# Machine-learning estimates (not simulated directly)

Si-Zn-O glass (cation ratio Si:Zn = 91:9) by ML-DFT (r2SCAN) (remark: a learned potential made the glass) => static dielectric constant 4.2